formula & symmetry & theory & result \\
\hline
ZnAlPS & Pmn21 & ML-DFT (r2SCAN) & valence-band hole effective mass 0.61 m₀ \\
monoclinic CsLaS2O8 & No. 14 & ML-DFT (r2SCAN) & predicted band gap 5.33 eV \\